Estimates, from a fitted model

Columns: ML-estimated Debye temperature [kelvins]; ML-estimated volume per atom [Å³]; ML-estimated Young's modulus [GPa]; ML-estimated bulk modulus B [GPa]
Lu3Ni1.69Sn4.2In2.8 = 229 22.3 97 77
AuSb2Yb (Pnma) = 174 23.8 68 70
CeV2 = 184 19.51 50 74
Zr0.85Ti0.15 (P63/mmc) = 273 22.4 97 91
CrFe3P5 = 650 12.44 308 168
Ti3Al0.4Ga0.6 (P63/mmc) = 456 16.63 152 111
V1.97Fe0.03GeC = 522 11.81 256 203
BaCu2Bi2 = 179 25.4 55 51